# ML estimates for possibly hypothetical materials (not first-principles results)

At the ML-r2SCAN with HSE06 band edges level, Si on Al's site in Ag8Ga7AlO16 [C2/m] (remark: further charges may be stable) shows a transition level above valence band (+1/0) of 2.1 eV.
According to ML-hybrid DFT (HSE06), Y on Cd's site in CdZnTe2 [P-4m2] (remark: further charges may be stable) has a transition level above valence band (+1/0) of 1.8 eV.
At the ML-r2SCAN with HSE06 band edges level, Pd_O in ABW-type RbAlSiO4 (remark: further charges may be stable) shows a transition level above valence band (+1/0) of 2.3 eV.
At the ML-r2SCAN with HSE06 band edges level, V_Se in tetragonal La2Rb2O2TeSe [P4mm, No. 99] (remark: further charges may be stable) shows a transition level above valence band (+1/0) of 2.4 eV.
According to ML-r2SCAN with HSE06 band edges, Cl_O in monoclinic Sr2In2O5 [C2/m, No. 12] (remark: further charges may be stable) has a transition level above valence band (+1/0) of 3.0 eV.
At the ML-r2SCAN with HSE06 band edges level, V_O in orthorhombic GaTaO4 [Pnc2, No. 30] (remark: further charges may be stable) shows a transition level above valence band (+1/0) of 3.9 eV.
At the ML-r2SCAN+rVV10 with HSE06 band edges level, La_Ba in orthorhombic BaSrY2S5 [Cmcm, No. 63] (remark: further charges may be stable) shows a transition level above valence band (+1/0) of 2.4 eV.
At the ML-DD-RSH-CAM level, H_i in orthorhombic NiNb2O6 [Fdd2, No. 43] (remark: further charges may be stable) shows a transition level above valence band (+1/0) of 4.1 eV.
According to ML-r2SCAN with HSE06 band edges, Co_Ge in orthorhombic SrCa3Ge2 [Pmc2_1, No. 26] (remark: further charges may be stable) has a transition level above valence band (+1/0) of 0.2 eV.
According to ML-hybrid DFT (HSE06), interstitial O in Bi2Si2O7 [C2/m] (remark: further charges may be stable) has a transition level above valence band (+1/0) of 0.2 eV.
At the ML-hybrid DFT (HSE06) level, U_Y in cubic YInSe3 [I-43d, No. 220] (remark: further charges may be stable) shows a transition level above valence band (+1/0) of 0.2 eV.
According to ML-r2SCAN with HSE06 band edges, V_O in trigonal CsAl(SeO4)2 [P-3, No. 147] (remark: further charges may be stable) has a transition level above valence band (+1/0) of 1.4 eV.
At the ML-hybrid DFT (HSE06) level, S_Ce in trigonal Cs2Ce2SeS3 [P3m1, No. 156] (remark: further charges may be stable) shows a transition level above valence band (+1/0) of 0.5 eV.
At the ML-hybrid DFT (HSE06) level, As_O in rhombohedral MgSrO2 [R-3m, No. 166] (remark: further charges may be stable) shows a transition level above valence band (+1/0) of 2.2 eV.
According to ML-r2SCAN+rVV10 with HSE06 band edges, Co_Te in tetragonal EuGdAgTe3 [I4cm, No. 108] (remark: further charges may be stable) has a transition level above valence band (+1/0) of 0.4 eV.
At the ML-hybrid DFT (HSE06) level, Cl_O in orthorhombic Mg2SiO4 [Pnma, No. 62] (remark: further charges may be stable) shows a transition level above valence band (+1/0) of 5.8 eV.
At the ML-r2SCAN with HSE06 band edges level, Co on Sn's site in Zn2SnO4 [Imma] (remark: further charges may be stable) shows a transition level above valence band (+1/0) of 0.7 eV.
According to ML-r2SCAN+rVV10 with HSE06 band edges, La_Sr in orthorhombic Sr3In2P4 [Pnnm, No. 58] (remark: further charges may be stable) has a transition level above valence band (+1/0) of 1.3 eV.
According to ML-hybrid DFT (HSE06), Cl_S in monoclinic CuScS2 [C2/m, No. 12] (remark: further charges may be stable) has a transition level above valence band (+1/0) of 1.8 eV.
According to ML-r2SCAN+rVV10 with HSE06 band edges, Sn_In in tetragonal AgCd2InSe4 [I-42m, No. 121] (remark: further charges may be stable) has a transition level above valence band (+1/0) of 1.2 eV.
At the ML-hybrid DFT (HSE06) level, Si_Ga in rhombohedral HgGa4As4Se [R3m, No. 160] (remark: further charges may be stable) shows a transition level above valence band (+1/0) of 0.9 eV.
At the ML-r2SCAN with HSE06 band edges level, O_i in tetragonal GeO [P4_2/mmc, No. 131] (remark: further charges may be stable) shows a transition level above valence band (+1/0) of 0.1 eV.
According to ML-DD-RSH-CAM, Si_Al in cubic ZnAl2S4 [Fd-3m, No. 227] (remark: further charges may be stable) has a transition level above valence band (+1/0) of 2.9 eV.
At the ML-DD-RSH-CAM level, V_Al in orthorhombic Al2SeO6 [Pnnm, No. 58] (remark: further charges may be stable) shows a transition level above valence band (+1/0) of 2.0 eV.
At the ML-DD-RSH-CAM level, interstitial Mg in MgWO4 [P2/c] (remark: further charges may be stable) shows a transition level above valence band (+1/0) of 5.2 eV.
At the ML-hybrid DFT (HSE06) level, C_i in triclinic C26H42Si2 [P-1, No. 2] (remark: further charges may be stable) shows a transition level above valence band (+1/0) of 1.2 eV.
According to ML-hybrid DFT (HSE06), Zn_Ge in monoclinic Ba9SnGe2O15 [P2_1, No. 4] (remark: further charges may be stable) has a transition level above valence band (+1/0) of 0.6 eV.
According to ML-DD-RSH-CAM, N_B in hexagonal BaZn(BO3)F [P-6, No. 174] (remark: further charges may be stable) has a transition level above valence band (+1/0) of 3.4 eV.
According to ML-hybrid DFT (HSE06), interstitial Li in AgAlO2 [Pna21] (remark: further charges may be stable) has a transition level above valence band (+1/0) of 2.4 eV.
According to ML-r2SCAN+rVV10 with HSE06 band edges, Cu_Sc in orthorhombic SrSc2Te4 [Pnma, No. 62] (remark: further charges may be stable) has a transition level above valence band (+1/0) of 0.0 eV.
At the ML-hybrid DFT (HSE06) level, H_i in monoclinic Na3Mn4Te6 [C2/m, No. 12] (remark: further charges may be stable) shows a transition level above valence band (+1/0) of 0.5 eV.
At the ML-hybrid DFT (HSE06) level, Zn_Ga in monoclinic Sr5Ga6O14 [P2_1/c, No. 14] (remark: further charges may be stable) shows a transition level above valence band (+1/0) of 0.7 eV.